Estimates for ideal, clean interfaces

Crystal & Method & Remark & Work of separation [J/m2] \\
\hline
hexagonal magnesium(0001) deposited on β-Zr$_{2}$N$_{2}$S(0001) & surrogate r²SCAN+rVV10 & this method failed a lab check: work of separation & 1.02 \\
orthorhombic FeAl$_{3}$Si$_{2}$(110) deposited on C15 ScNi$_{2}$(111) & surrogate r²SCAN+rVV10 & - & 4.2 \\